Surrogate-model predictions for real and hypothetical materials (not first-principles results):

* Ga2Fe4Cu4SeO3 (I4/mmm), neutral Ga vacancy, Ga-rich: ML-r2SCAN formation energy 1.15 eV
* Na₂SiS₃ (P2₁/c), V_Si⁰, Si-rich: ML-r2SCAN formation energy 3.77 eV
* CuPt₂Al (P4₂/mmc), V_Al⁰, Al-rich: ML-r2SCAN formation energy 2.94 eV
* Y2FeN3 (P-3m1), neutral N vacancy, N-rich: ML-r2SCAN formation energy 1.21 eV
* CaTiO3 (R-3), neutral O vacancy, O-rich: ML-r2SCAN formation energy 6.37 eV
* Zn₆Ir₁₁B₆ (Pmmm), V_B⁰, B-rich: ML-r2SCAN formation energy 0.50 eV
* OsScH₅ (P4̄2m), V_Os⁰, Os-rich: ML-r2SCAN formation energy 1.35 eV
* Zn₃CdSe₄ (P4̄3m), V_Se⁰, Se-rich: ML-r²SCAN+rVV10 formation energy 3.27 eV
* Mn₂PO₄Br (Pna2₁), V_O⁰, O-rich: ML-r²SCAN+U formation energy 4.80 eV
* CdAg₂GeTe₄ (I4̄), V_Ag⁰, Ag-rich: ML-r2SCAN formation energy 0.33 eV
* WIn₂N₄ (Cmcm), V_N⁰, N-rich: ML-r2SCAN formation energy 1.71 eV
* Ni₈Hf₉Y₅N (R3̄m), V_Ni⁰, Ni-rich: ML-r2SCAN formation energy 1.69 eV